A fitted model's guesses (not first-principles results):

When K5In4AsBr12 (space group P-1) is calculated with ML-r2SCAN+rVV10 shifted to the HSE06 gap, the photon energy at which the direct absorption coefficient reaches 10 μm⁻¹ is 2.78 eV. When ZnAs2 (zinc diarsenide) (space group P2_1/c) is calculated with ML-r2SCAN+rVV10 shifted to the HSE06 gap, the photon energy at which the direct absorption coefficient reaches 10 μm⁻¹ is 2.09 eV.